compound	symmetry	functional	remark	result
CuBS2(101) (I-42d) with a SiC2N4(110) (Pn-3m) overlayer	-	ML-r2SCAN+rVV10 with HSE06 band edges	-	valence offset (film less substrate) -1.74 eV
amorphous As19Ge15S47Si19	-	ML-r2SCAN+D3	a learned potential made the glass	estimated gap without tail states 1.99 eV
phosphorene monolayer/Re(0001)	-	ML-r2SCAN+rVV10	-	unrelaxed work of separation 3.81 J/m²
SrxCa1−xZrO3 (x = 0.5)/KSbO3 heterojunction, (001) orientation, at the in-plane lattice constant of Ba0.5Pb0.5TiO3	-	an ML model of a dielectric-dependent hybrid with spin–orbit coupling	this method failed a lab check	hole barrier from the first layer into the second 0.05 eV
Ru6Ge2B(011) surface	Amm2	ML-RPBE	-	adsorption energy of O by RPBE -0.02 eV
Ga4MgP4S	R3m	ML-r²SCAN	-	formation energy -0.71 eV per atom
AlCs3SbAs(010) surface	Ibam	ML-r2SCAN+rVV10	-	ionization energy 1.81 eV
AlxGa1−xP (x = 0.125)/GaAs1−xSbx (x = 0.625) heterojunction, (001) orientation, at the in-plane lattice constant of In0.4375Al0.5625P	-	ML-HSE06 with spin–orbit coupling	this method failed a lab check	electron barrier from the first layer into the second 0.15 eV
amorphous Lu0.5Sr0.5O0.91N0.23–WS2 monolayer interface	-	ML-r2SCAN with hybrid band edges	a learned potential made the glass; this method failed a lab check	electron barrier 2.28 eV
MoSSe monolayer (Se side down)/ZrSiS	-	ML-r2SCAN+rVV10 with HSE06 band edges	this method failed a lab check	electron barrier 1.25 eV
TaNi/amorphous Al2O3 interface	-	ML-r²SCAN	a learned potential made the glass; this method failed a lab check	effective work function 4.01 eV
amorphous As26Ge40Se34	-	an ML model of a learned potential	-	density 4.68 g/cm³
SrSi6N8(100) (Imm2) with a ZnAl2S4(111) (Fd-3m) overlayer	-	ML-r2SCAN+rVV10 with HSE06 band edges	-	valence offset (film less substrate) 0.46 eV
amorphous Lu0.48P0.32Zr0.2OxNy (N/(N+O) = 0.09)	-	ML-r2SCAN+rVV10	a learned potential made the glass	density 6.30 g/cm³
VTa2YLa2O12	C2/c	ML-HSEsol	without LO-TO splitting	highest zone-center phonon 898 cm⁻¹
LiRhF4	C2/c	ML-r²SCAN	-	electron effective mass 3.9 electron masses